{"formula": "K3Tl2Sb5O10", "sg": "P21, no. 4", "xc": "ML-r²SCAN", "isotope-pure κ_ph at room temperature, averaged over directions (BTE, r2SCAN) [W/(m K)]": 0.53}
{"formula": "Al3In4BiSe12", "sg": "P63/mmc, no. 194", "xc": "ML-r²SCAN+rVV10", "isotope-pure κ_ph at room temperature, averaged over directions (BTE, r2SCAN) [W/(m K)]": 1.22}
{"formula": "C14H14Br2NbO4", "sg": "C2/c", "case": "at 300 K", "xc": "ML-r²SCAN+rVV10", "isotope-pure lattice thermal conductivity (LTC) [W/(m K)]": 1.29}
{"formula": "SrFeRuO6", "sg": "Pbam, no. 55", "case": "at a temperature of 300 K", "xc": "ML-r²SCAN", "isotope-pure lattice thermal conductivity (LTC) [W/(m K)]": 4.1}
{"formula": "LiYS2", "sg": "R-3m, no. 166", "case": "at a temperature of 300 K", "xc": "ML-r²SCAN", "isotope-pure lattice thermal conductivity (LTC) [W/(m K)]": 2.91}
{"formula": "CaMg3Se4", "sg": "P-43m, no. 215", "xc": "ML-r²SCAN+rVV10", "isotope-pure κ_ph at room temperature, averaged over directions (BTE, r2SCAN) [W/(m K)]": 6.9}
{"formula": "HfTi3Sn6O20", "sg": "Cmmm", "case": "at 300 K", "xc": "ML-r²SCAN", "isotope-pure lattice thermal conductivity (LTC) [W/(m K)]": 14.2}
{"formula": "K2ScNpTe4", "sg": "P2/m", "case": "at 300 K", "xc": "ML-r²SCAN+rVV10", "isotope-pure lattice thermal conductivity (LTC) [W/(m K)]": 2.30}
{"formula": "Cs2Rb6Zn3Te7S2", "sg": "Pmm2, no. 25", "case": "at a temperature of 300 K", "xc": "ML-r²SCAN+rVV10", "isotope-pure lattice thermal conductivity (LTC) [W/(m K)]": 0.46}
{"formula": "Lu3Al2BO9", "sg": "Imma, no. 74", "case": "at a temperature of 300 K", "xc": "ML-r²SCAN+U", "isotope-pure lattice thermal conductivity (LTC) [W/(m K)]": 4.6}
{"formula": "IrS6Br3", "sg": "R-3c, no. 167", "case": "at a temperature of 300 K", "xc": "ML-r²SCAN+rVV10", "isotope-pure lattice thermal conductivity (LTC) [W/(m K)]": 1.45}
{"formula": "Mg2Sn3O8", "sg": "C2/m, no. 12", "xc": "ML-r²SCAN", "isotope-pure κ_ph at room temperature, averaged over directions (BTE, r2SCAN) [W/(m K)]": 14.6}
{"formula": "Al2GaHg3P3O3", "sg": "R3m, no. 160", "xc": "ML-r²SCAN", "isotope-pure κ_ph at room temperature, averaged over directions (BTE, r2SCAN) [W/(m K)]": 2.93}
{"formula": "BaSrGaSbSe5", "sg": "Cmc21, no. 36", "case": "at a temperature of 300 K", "xc": "ML-r²SCAN+rVV10", "isotope-pure lattice thermal conductivity (LTC) [W/(m K)]": 0.87}
{"formula": "Al3O4F", "sg": "Cmcm", "case": "at 300 K", "xc": "ML-r²SCAN+rVV10", "isotope-pure lattice thermal conductivity (LTC) [W/(m K)]": 17.9}
{"formula": "BiAcS3", "sg": "R3m, no. 160", "case": "at a temperature of 300 K", "xc": "ML-r²SCAN+rVV10", "isotope-pure lattice thermal conductivity (LTC) [W/(m K)]": 1.96}
{"formula": "CsH10RuC12N5", "sg": "I4mm, no. 107", "case": "at a temperature of 300 K", "xc": "ML-r²SCAN+rVV10", "isotope-pure lattice thermal conductivity (LTC) [W/(m K)]": 1.11}
{"formula": "Ca5GeP2", "sg": "P212121, no. 19", "case": "at a temperature of 300 K", "xc": "ML-r²SCAN", "isotope-pure lattice thermal conductivity (LTC) [W/(m K)]": 1.61}
{"formula": "TlGdTe2", "sg": "R-3m", "case": "at 300 K", "xc": "ML-r²SCAN+rVV10", "isotope-pure lattice thermal conductivity (LTC) [W/(m K)]": 1.28}
{"formula": "Y4N2S3", "sg": "C2/m, no. 12", "xc": "ML-r²SCAN", "isotope-pure κ_ph at room temperature, averaged over directions (BTE, r2SCAN) [W/(m K)]": 9.4}
{"formula": "Li6MgO4", "sg": "P63mc", "case": "at 300 K", "xc": "ML-r²SCAN", "isotope-pure lattice thermal conductivity (LTC) [W/(m K)]": 7.2}
{"formula": "Ca4ZnTe5", "sg": "R3m", "xc": "ML-r²SCAN+rVV10", "isotope-pure κ_ph at room temperature, averaged over directions (BTE, r2SCAN) [W/(m K)]": 1.42}
{"formula": "BaMnO3", "sg": "Pnma, no. 62", "case": "temperature: 300", "xc": "ML-r²SCAN", "isotope-pure κ_ph at room temperature, averaged over directions (BTE, r2SCAN) [W/(m K)]": 9.5}
{"formula": "Cu2MnSnSe4", "sg": "I-42m", "case": "at 300 K", "xc": "ML-r²SCAN", "isotope-pure lattice thermal conductivity (LTC) [W/(m K)]": 5.2}